In place of calculations or measurements, all entries below give a machine-learned model's estimate of what the named method would yield. Some random noise has been added.

For vanadium at an interstitial site paired with vanadium at an interstitial site in diamond cubic Si (Fd-3m, No. 227), the binding energy (positive if they attract) (between neutral defects) expected from ML-HSE06 is 1.5 eV.
Modelling the Cu_Si–N_Ge center in zinc-blende SiGe (an ordered alloy) with ML-HSE06, one finds that the binding energy (positive if they attract) (between neutral defects) is about 1.94 eV.
The short answer is that the ML-HSE06 complex binding energy for neutral pair from neutral constituents (positive if bound) for the As_Ge–Nb_i pair in zinc-blende SiGe (atomically ordered alloy) is 0.7 eV.
The ML-HSE06 data give the E_b (positive if bound) for neutral defects for the Re_Ge–Na_i center in diamond-cubic Ge (Fd-3m, No. 227) as 0.82 eV.
Note that the ML-HSE06 total binding energy for a complex of one vacancy and two Sb and two C on adjoining lattice sites in germanium (Ge) (remark: all defects neutral) is 3.6 eV.
In ML-HSE06, the complex binding energy (energy released on pairing) for neutral pair from neutral constituents associated with Br on Si's site next to interstitial Zr in zinc-blende SiGe (F-43m, an ordered alloy) is 2.14 eV.
